A fitted model's guesses for materials that may not exist

Formula, Space group, System, Method, Remark, Result
film of Mg(0001) on TiGe2(010), -, -, ML-r2SCAN+rVV10, this method failed a lab check, W_sep 1.65 J/m2
trigonal Mg2Sr3K2Sb4, P-3m1, -, ML-HSE06 hybrid DFT, -, estimated electronic band gap 1.38 eV
"amorphous boron zinc oxynitride (Zn/(B+Zn) = 0.48, N/(N+O) = 0.2)", -, -, ML-r2SCAN+rVV10, a learned potential made the glass, ΔEf -1.81 eV/atom
triclinic ordered Hg0.2Zn0.8SiAs2, P1, Si vacancy (V_Si), ML-r2SCAN+rVV10 with HSE06 band edges, further charges may be stable, (+1/0) level relative to the valence band maximum 0.25 eV
orthorhombic TiO4Te, Pnma, Ti vacancy (V_Ti), ML-r2SCAN with HSE06 band edges, further charges may be stable, (0/-1) level relative to the valence band maximum 1.22 eV
rhombohedral TiCdN2(10-14), R-3m, -, ML-r2SCAN meta-GGA, -, ionization potential 4.26 eV
Nb2Se3 on AlGaN2(0001), -, -, ML-r2SCAN with HSE06 band edges, this method failed a lab check, electron barrier height 0.93 eV
Ni2Bi6PS9, Pmmm, -, ML-r2SCAN meta-GGA, -, heat of formation -0.31 eV/atom
a-Si0.64Al0.24P0.12O1.94, -, -, ML-r2SCAN meta-GGA, a learned potential made the glass, low-frequency dielectric constant 4.30
trigonal Sn3Sc5, P-3m1, -, ML-r2SCAN meta-GGA, -, bare plasma frequency ωpl 1.87 eV
amorphous Sr62K23Se15 oxide, -, -, ML-r2SCAN+rVV10, a learned potential made the glass, ΔEf -2.51 eV/atom
"a-As-Si-S (20 at.% Si and 10 at.% S, balance As)", -, -, ML-r2SCAN+rVV10, a learned potential made the glass, ΔEf -0.04 eV/atom